Estimated by a model fitted to DFT

{"formula": "Pt₃Ge(211)/IrGe(001) interface", "xc": "estimated r2SCAN+rVV10", "interface separation energy [J/m²]": 2.94}
{"formula": "TaAs₂(20-1)/NdHg(100) interface", "xc": "estimated r2SCAN+rVV10", "interface separation energy [J/m²]": 2.74}
{"formula": "CoSn(10-10)/Ti₃SiC₂(0001) interface", "xc": "estimated r2SCAN+rVV10", "interface separation energy [J/m²]": 4.28}
{"formula": "Nb₅B₆(010)/GaO₂H(100) interface", "xc": "estimated r2SCAN+rVV10", "remark": "this method failed a lab check: work of separation", "interface separation energy [J/m²]": 2.09}